At the ML-DFT (r2SCAN) level, the V_O^0 defect in MgAl2O4 (magnesium aluminate) (Cm, No. 8) (at the O-rich extreme) shows a formation energy of 7.00 eV.
According to ML-DFT (r2SCAN), a neutral S vacancy in Mn3GaSi3Ag7Se9S5 (Cm) (S-rich) has a formation energy of 2.26 eV.
At the ML-DFT (r2SCAN) level, the V_O^0 defect in pyrochlore lanthanum zirconate (at the O-rich extreme) shows a formation energy of 6.60 eV.
According to ML-DFT (r2SCAN), the V_O^0 defect in NbNiAsO6 (P4_2/m, No. 84) (at the O-rich extreme) has a formation energy of 3.26 eV.
According to ML-DFT (r2SCAN), the V_Sc^0 defect in ScIr5PtW3 (Cmm2, No. 35) (at the Sc-rich extreme) has a formation energy of 4.27 eV.
At the ML-DFT (r2SCAN) level, the V_Ag^0 defect in AgTaS3 (Cmcm, No. 63) (at the Ag-rich extreme) shows a formation energy of 0.43 eV.
According to ML-DFT (r2SCAN), a neutral O vacancy in Al2SiO5 (C2/c) (O-rich) has a formation energy of 6.57 eV.
At the ML-DFT (r2SCAN) level, the Vac_O^0 defect in AgVO3 (silver metavanadate) (R-3, No. 148) (at the O-rich extreme) shows a formation energy of 3.13 eV.
At the ML-DFT (r2SCAN) level, the V_Ca^0 defect in CaYPd4Cu2 (C2, No. 5) (at the Ca-rich extreme) shows a formation energy of 2.85 eV.
At the ML-DFT (r2SCAN) level, the V_O^0 defect in SnP2O7 (tin(IV) pyrophosphate) (R-3, No. 148) (at the O-rich extreme) shows a formation energy of 4.40 eV.
At the ML-DFT (r2SCAN) level, the V_Cs^0 defect in Cs4HfO4 (Ibam, No. 72) (at the Cs-rich extreme) shows a formation energy of 3.06 eV.
At the ML-DFT (r2SCAN) level, a neutral Sn vacancy in InGaSn5 (P4/mmm) (Sn-rich) shows a formation energy of 0.09 eV.
According to ML-DFT (r2SCAN), the V_O^0 defect in ZrMo2O6 (P-31m, No. 162) (at the O-rich extreme) has a formation energy of 5.31 eV.
According to ML-r2SCAN+rVV10, a neutral O vacancy in Se12H11CdCl2N5O3 (P-1) (O-rich) has a formation energy of 2.19 eV.
According to ML-DFT (r2SCAN), the V_Cu^0 defect in Sr5Pt2Cu5 (Cmcm, No. 63) (at the Cu-rich extreme) has a formation energy of 0.32 eV.
According to ML-r2SCAN+rVV10, the V_Te^0 defect in CdBAsTe (R3m, No. 160) (at the Te-rich extreme) has a formation energy of 1.15 eV.
At the ML-DFT (r2SCAN) level, the V_O^0 defect in Cd3SnO4 (C2/m, No. 12) (at the O-rich extreme) shows a formation energy of 2.99 eV.
According to ML-DFT (r2SCAN), a neutral Sr vacancy in Sr3Al2In4S12 (P2) (Sr-rich) has a formation energy of 7.48 eV.
At the ML-r2SCAN+rVV10 level, the V_S^0 defect in CsCuMoS4 (I-4, No. 82) (at the S-rich extreme) shows a formation energy of 2.72 eV.
According to ML-hybrid DFT (HSE06), the V_S^0 defect in Na2PbS2 (C2/c, No. 15) (at the S-rich extreme) has a formation energy of 2.97 eV.
At the ML-DFT (r2SCAN) level, the V_Ni^0 defect in Fe4Ni3Pd2 (I4/mmm, No. 139) (at the Ni-rich extreme) shows a formation energy of 1.56 eV.
According to ML-DFT (r2SCAN), the V_Cu^0 defect in Ti6Cu17Si7 (I4mm, No. 107) (at the Cu-rich extreme) has a formation energy of 0.37 eV.
According to ML-r2SCAN+U, a neutral Ti vacancy in Ca2TiVO6 (C2/m) (Ti-rich) has a formation energy of 8.45 eV.
At the ML-DFT (r2SCAN) level, a neutral P vacancy in BaPd5P3 (Cmcm) (P-rich) shows a formation energy of 1.84 eV.
According to ML-DFT (r2SCAN), the V_Ga^0 defect in ScAl4GaAg4Au12 (Cmcm, No. 63) (at the Ga-rich extreme) has a formation energy of 0.75 eV.
At the ML-DFT (r2SCAN) level, the V_Ca^0 defect in CaMgSi3O8 (P-1, No. 2) (at the Ca-rich extreme) shows a formation energy of 11.46 eV.
At the ML-DFT (r2SCAN) level, the V_Ti^0 defect in Hf2MgTiGa2 (F-43m, No. 216) (at the Ti-rich extreme) shows a formation energy of 1.51 eV.
At the ML-DFT (r2SCAN) level, the V_Ni^0 defect in eta-Ti3NiAl2O (at the Ni-rich extreme) shows a formation energy of 3.01 eV.
According to ML-DFT (r2SCAN), the V_O^0 defect in PdRuO4 (I4_1md, No. 109) (at the O-rich extreme) has a formation energy of 2.38 eV.
At the ML-DFT (r2SCAN) level, the V_Ni^0 defect in YNi2Si (Pnma, No. 62) (at the Ni-rich extreme) shows a formation energy of 1.31 eV.
According to ML-DFT (r2SCAN), the V_Ca^0 defect in Ca2Ir2Ni (Immm, No. 71) (at the Ca-rich extreme) has a formation energy of 2.67 eV.
According to ML-DFT (r2SCAN), the V_Y^0 defect in YZnSbO (P4/nmm, No. 129) (at the Y-rich extreme) has a formation energy of 5.94 eV.